compound; theory; interface energy [J/m²]
ZrSi2 on BP(110); ML-r²SCAN; 1.24
RhAs on top of BAs(110); ML-r²SCAN; 1.22
LuSi on InAlP2(001); ML-r²SCAN; -0.36
ScIr on H-terminated diamond(110); ML-r²SCAN; 0.90
Pt2Sn3 on top of CdSe(0001); ML-r²SCAN; 0.65
TiPt3 on top of CdS(0001); ML-r²SCAN; 0.95
MoPt2Si3 on top of Si(110); ML-r²SCAN; 0.75
NiB on top of InGaP2(001); ML-r²SCAN; 0.84
NbGa3 on CdS(000-1); ML-r²SCAN; 0.77
LaGe on top of AlGaN2(000-1); ML-r²SCAN; 1.00
AuPb3 on top of c-BN(110); ML-r²SCAN; 3.43
MgEr on top of O-terminated diamond(110); ML-r²SCAN; -4.72
Ti3SiC2 on top of AlP(001); ML-r²SCAN; -0.52
YIn on top of ZnO(0001); ML-r²SCAN; -5.52
Zr5Ge3 on top of ZnO(10-10); ML-r²SCAN; -1.46
V3Ge on InAs(001); ML-r²SCAN; 0.77
Ti3Au on top of H-terminated diamond(001); ML-r²SCAN; 2.13
SnP3 on top of AlAs(001); ML-r²SCAN; 0.67
Er5Si3 on top of Si(001); ML-r²SCAN; 0.66
Mo2N on top of InAs(001); ML-r²SCAN; 1.01
Nb3Ga2 on SiGe(001); ML-r²SCAN; 0.91
NiSb2 on top of Si(001); ML-r²SCAN; 0.70
Li on top of AlGaAs2(001); ML-r²SCAN; -2.35
V3Sn on top of SiGe(001); ML-r²SCAN; 0.65